Rough figures, taken from calculations and perturbed at random

{"formula": "α-quartz SiO2", "case": "Ga_Si substitution paired with Hf substituting for Si", "xc": "approximate HSE06", "remark": "Ga_Si–Hf_Si(-1) is lower with its parts further apart", "pair binding energy at total charge -1 [eV]": -0.23}